Learned estimates of DFT results for materials that may not exist (not calculations)

Calculations on Cu3Zn2Al8 [Cmmm, orthorhombic] with ML-DFT-r2SCAN yield a magnetisation of 0.03 T.